Machine-learning estimates, not calculations

With ML-HSE06, we obtain for the nearest-neighbour pair of a single Sn atom replacing Hf and a single C atom replacing Hf in monoclinic HfO2 (remark: shallow levels aren't counted) a -4/-6 level relative to the VBM of 5.47 eV.